Estimated by a model fitted to DFT

formula, symmetry, system, theory, remark, (2−/0) CTL below the CBM [eV]
wurtzite AlN, P63mc, Ge on Al's site next to Sn on Al's site, estimated HSE06, shallow levels aren't counted, 0.68